Rough figures, taken from calculations and perturbed at random.

For a system consisting of C-vacancy-assisted migration of C-site O in rock-salt TaC, the approximate DFT-r2SCAN migration barrier for 3D percolation is 3.13 eV.
As for O-vacancy-assisted migration of O-site N in hexagonal La₂O₃ (charge state -1) (remark: At the highest saddle the closed shell isn't the lowest electronic state), the migration energy for two-dimensional diffusion in the (0 0 1) plane with approximate DFT-r2SCAN comes out at 1.56 eV.
Evaluating the ΔEm ([0 1 0] direction) for Li migration by the interstitial mechanism in YF3 (Pnma, orthorhombic, charge +1) with approximate DFT-r2SCAN gives 0.79 eV.
The approximate DFT-HSE06 data give the migration barrier for 3D percolation for Asᵢ migration in bixbyite Sc₂O₃ (charge state +5) (remark: r2SCAN's barrier changed by -0.57 eV from the smaller supercell to the larger, so it may not be converged in the cell's size) as 2.39 eV.
Method: approximate DFT-r2SCAN; property: migration barrier for 3D percolation; structure: Co-vacancy-assisted migration of Co-site In in fluorite-type CoSi₂; value: 3.23 eV.
Based on approximate DFT-HSE06, the ΔEm ([1 0 1] direction) for Tiᵢ migration in monoclinic ZrO₂ (charge state +2) (remark: If the spin changes on the way, to 2 unpaired electrons, the barrier in HSE06 could be as low as 2.35 eV) is estimated at about 2.71 eV.
The ΔEm ([0 1 0] direction) for Clᵢ migration in β-Ga₂O₃ (charge state -1), according to approximate DFT-r2SCAN, is about 0.12 eV.
Q: What is the approximate DFT-HSE06 migration barrier for 3D percolation for Ga migration by the vacancy mechanism in In2O3 (Ia-3, bixbyite, on In's site, paired with a vacancy of In, charge -3)? A: about 1.72 eV.
At the approximate DFT-HSE06 level, the migration energy for two-dimensional diffusion in the (1 1 1) plane for Auᵢ migration in fluorite-type CaF₂ (charge state -1) (remark: In r2SCAN a form with the displaced host atom further from the guest, or the host further rearranged, lies up to 0.6 eV below the lowest compact form; The lowest form's or the saddle's largest moves, in the smaller cell and then in HSE06, add up to over 0.8 Å, so HSE06's value is less sure) is 0.08 eV.
System: Mgᵢ migration in rutile GeO₂ (charge state +2); functional: approximate DFT-HSE06; ΔEm ([0 0 1] direction): about 0.6 eV.
Applied to Coᵢ migration in bulk 2H-WSe₂ (charge state 0, unpaired electrons: 1) (remark: At the lowest form or the saddle a carrier is only weakly bound, and spreads over much of the supercell), approximate DFT-HSE06 gives the migration energy for two-dimensional diffusion in the (0 0 1) plane as 0.5 eV.
